Predictions of a model fitted to DFT for known or invented materials (not calculations):

| Formula | Symmetry | Case | Functional | γ_surf [J m-2] |
|---|---|---|---|---|
| Th2Ba | I4/mcm | (001) face | ML-r2SCAN meta-GGA | 0.53 |
| SiSe2 | Pnnm | (110) face | ML-r2SCAN meta-GGA | 0.08 |